According to ML-r2SCAN+U, the (001) surface of SrMg2(PO4)2 (P-1) has a surface energy of 0.57 J/m2.